Task: estimate the ML-r²SCAN result for In8LiCa2 (P4/mmm, tetragonal).
Answer: imaginary part of the dielectric constant due to interband transitions at 3 eV 6.0

Task: estimate the ML-r²SCAN result for Ge9Te3Mo4Pd3 (P3m1, trigonal).
Answer: imaginary part of the dielectric constant due to interband transitions at 0.5 eV 19